Estimates from a network trained on simulations for known or invented materials

ScRe2 on Si(110) by ML-r2SCAN → specific interface energy γ$_{i}$ 0.2 J m⁻²